At the ML-r2SCAN with HSE06 band edges level, Zr5Te4 deposited on Si(111) (remark: this method failed a lab check) shows an n-type Schottky barrier of 0.4 eV.

According to ML-r2SCAN with HSE06 band edges, Y5Si3 deposited on ZnO(0001) (remark: this method failed a lab check) has an n-type Schottky barrier of -0.4 eV.

At the ML-r2SCAN with HSE06 band edges level, Tm on SiGe(001) (remark: this method failed a lab check; 4f levels left out) shows an n-type Schottky barrier of 0.2 eV.

According to ML-r2SCAN with HSE06 band edges, Ni3Sn4 on ZnO(0001) (remark: this method failed a lab check) has an n-type Schottky barrier of -0.1 eV.

At the ML-r2SCAN with HSE06 band edges level, LaZn deposited on Si(001), with interfacial Bi (remark: this method failed a lab check) shows an n-type Schottky barrier of 0.2 eV.

According to ML-r2SCAN with HSE06 band edges, Ti2Pd3 deposited on ZnO(10-10) (remark: this method failed a lab check) has an n-type Schottky barrier of -0.2 eV.

At the ML-r2SCAN with HSE06 band edges level, Pd3Pb deposited on diamond(110) (remark: this method failed a lab check) shows an n-type Schottky barrier of 3.9 eV.

At the ML-r2SCAN with HSE06 band edges level, HfPd3 deposited on CdZnTe2(001) (remark: this method failed a lab check) shows an n-type Schottky barrier of 0.7 eV.

At the ML-r2SCAN with HSE06 band edges level, Zr3Cu4Si2 deposited on InGaAs2(110) (remark: this method failed a lab check) shows an n-type Schottky barrier of -0.2 eV.

According to ML-r2SCAN with HSE06 band edges, ScP deposited on BP(001) (remark: this method failed a lab check) has an n-type Schottky barrier of 1.0 eV.

At the ML-r2SCAN with HSE06 band edges level, PtSn deposited on GaAs(110) (remark: this method failed a lab check) shows an n-type Schottky barrier of 0.8 eV.

According to ML-r2SCAN with HSE06 band edges, ZrZn deposited on β-Ga2O3(100) (remark: this method failed a lab check) has an n-type Schottky barrier of 0.1 eV.